About these data: all values are estimated by a machine-learned model of the named method and are neither calculated nor measured. Some random noise has been added.

With exchange and correlation described by surrogate HSE06, the pair binding energy (energy of the isolated neutral defects minus that of the neutral pair) for the nearest-neighbour configuration of interstitial Na and an interstitial Ag atom in Y2O3 (Ia-3) is about 0.1 eV.
The binding energy obtained with surrogate HSE06 for an interstitial Cl atom adjacent to the Mn_i defect in WSe2 (P63/mmc) (remark: all defects neutral) is about 1.6 eV.
Next is a single Pt interstitial at the Bi/Ge(111) interface (remark: an idealized interface), where surrogate r2SCAN puts the segregation energy (dopant energy at the best interface site minus that inside the semiconductor) at about -0.9 eV.
The vacancy-dopant cluster binding energy (amount by which the neutral cluster lies below all its isolated neutral parts) for a vacancy whose nearest neighbours include one Al and two Ga in germanium, according to surrogate HSE06, is about 1.47 eV.
According to surrogate HSE06, the pair binding energy (neutral charge states, negative if unbound) for the 1NN complex of vanadium on the B sublattice with substitutional Ca on the B site in bulk hexagonal BN equals 5.3 eV.
Evaluating the neutral-state binding energy for monolayer MoSe2 with one Zn atom adsorbed on the sheet sitting right next to an extra Ni atom on the monolayer with surrogate HSE06 gives 2.21 eV.
For B at an interstitial site at the interface that Si(001) forms with TiAl (remark: an idealized interface), the bulk-to-interface segregation energy at the surrogate r2SCAN level of theory is about -3.5 eV.
